Task: estimate the ML-r²SCAN result for Y3Zn8FePd5 (space group Pm, No. 6).
Answer: predicted electronic band gap 0.00 eV